Estimated by a model fitted to DFT

Compound, Functional, Remark, Work of separation [J/m²]
orthorhombic YGe3(001) with a cubic TbAs(100) overlayer, surrogate r²SCAN+rVV10, -, 1.14
Pm-3m LaSn3(110) on Pm-3m HoHg(100), surrogate r²SCAN+rVV10, -, 2.33
P63/mmc Re(0001) on Fm-3m Cs2ZrCl6(111), surrogate r²SCAN+rVV10, this method failed a lab check: work of separation, 0.4
Co(0001)/diamond-structured C(001) stack, surrogate r²SCAN+rVV10, this method failed its lab check, 3.61
cubic Fe3Al(100) with a hexagonal Hf5Al3N(10-10) overlayer, surrogate r²SCAN+rVV10, -, 3.69
hexagonal Hf3Al3C5(0001) with a tetragonal TaO2(101) overlayer, surrogate r²SCAN+rVV10, -, 2.52
hexagonal NbGe2(10-10) with a cubic Ta(100) overlayer, surrogate r²SCAN+rVV10, -, 4.22
P-62m CaP(10-10) on Fm-3m KBr(100), surrogate r²SCAN+rVV10, -, 0.63
cubic Na(100) with a cubic YMg(100) overlayer, surrogate r²SCAN+rVV10, -, 0.85
Re(0001)/HfGeO4(112) stack, surrogate r²SCAN+rVV10, this method failed a lab check: a work of adhesion's change between two substrates, 2.18
orthorhombic NbB(001) with a cubic Mo(110) overlayer, surrogate r²SCAN+rVV10, -, 5.14
La(001)/WC-terminated W2C(110) stack, surrogate r²SCAN+rVV10, "this method has passed no lab check, and failed one on pairs that react", 3.28